Output of a DFT surrogate for possibly hypothetical materials (not first-principles results).

ML-r2SCAN with HSE06 band edges run on TaNi2Ga–N-terminated diamond(001) interface (remark: this method failed a lab check) finished: electron barrier = 3.5 eV
ML-r2SCAN+rVV10 run on Rb2U2S5 (Cmce) finished: hole mass = 6 m_e
ML-r2SCAN+rVV10 run on Cu2MgSiS4(010)/Mo2B(101) junction (remark: this method failed a lab check) finished: work of separation = 2.1 J/m²
ML-r2SCAN+rVV10 run on Ba5Ta4O15(0001)/SrTiO3(100) junction (remark: this method failed a lab check) finished: work of separation = 1.2 J/m²
ML-DD-RSH-CAM run on Be3Te2Se (Cc), Se interstitial (Se_{i}) (remark: further charges may be stable) finished: transition level above valence band (+1/0) = 0.3 eV
ML-DFT-r2SCAN run on Ba4FeIn3 (Pmm2) finished: formation energy = -0.3 eV/atom
ML-r2SCAN+rVV10 run on SiTeS4 (P-1), (110) surface, from the bulk band edges finished: ionization energy = 6.0 eV
ML-r2SCAN+U run on copper manganese oxide (Cu2Mn3O5) (C2/m) finished: bulk modulus = 144 GPa
ML-GW (G0W0@HSE06) run on Nb2Fe2GeSi (Pmc21) finished: predicted band gap = 0.1 eV
ML-DFT-r2SCAN run on calcium magnesium silver antimonide (CaMg2Ag6Sb3) (C2/m) finished: phonon-limited resistivity at 300 K = 40 μΩ cm
ML-r2SCAN with HSE06 band edges run on Au2Pb on InAlAs2(110) (remark: this method failed a lab check) finished: electron barrier = 0.7 eV
ML-r2SCAN+rVV10 with HSE06 band edges run on YF3(010) contacted by MgAg(100) (remark: this method failed a lab check) finished: electron barrier = 2.4 eV
ML-DD-RSH-CAM run on olivine-type Ca2SiSe4, Si-site P (PSi) (remark: further charges may be stable) finished: transition level above valence band (0/-1) = 2.9 eV
ML-DFT-r2SCAN run on amorphous Sb50Al31Hf19 oxide (remark: a learned potential made the glass) finished: static dielectric constant = 13
ML-DFT-r2SCAN run on glassy Y-Zn-O (cation ratio Y:Zn = 97:3) (remark: a learned potential made the glass) finished: static dielectric constant = 18
ML-r2SCAN+rVV10 run on Sr3TeS2 (Immm) finished: mean electron effective mass = 0.4 m_e